Neural-network predictions for materials that may not exist

Compound & Symmetry & Functional & Result \\
\hline
CdFeSn(PO4)3 & R3c, rhombohedral & ML-r2SCAN+U & highest phonon frequency 1241 cm-1 \\
ZnAgPd2Pt2Au9 & P4mm & ML-r2SCAN & formation energy with spin-orbit coupling -0.10 eV/atom \\
MgO2 & Pnnm & ML-r2SCAN and HSE06 & strongest infrared line's intensity 289 km/mol \\
K5Zn4NiO8 & P3m1, trigonal & ML-r2SCAN shifted to the HSE06 gap & onset of direct absorption at 1 per μm 2.08 eV \\
Fr2Al2O3F2 & C2/m, monoclinic & ML-r2SCAN shifted to the HSE06 gap & estimated onset above band gap 0.778 eV \\
Cs2NbAt2Br4 & I4/mmm, tetragonal & ML-r2SCAN+rVV10 & resistivity times mean free path along worst axis 160 ×10⁻¹⁶ Ω m² \\
ScNb7B4W & Pmc2_1, orthorhombic & ML-r2SCAN & longitudinal sound speed 6.78 km/s \\
Mn8O21 & P-1, triclinic & ML-r2SCAN+U shifted to the HSE06 gap & birefringence at long wavelengths 0.38 \\